formula & theory & remark & W$_{sep}$ [J/m2] \\
\hline
Re(0001) on Sc-ended ScB2(11−21) (aluminium diboride structure) & ML-r2SCAN+rVV10 & this method failed a lab check & 2.99 \\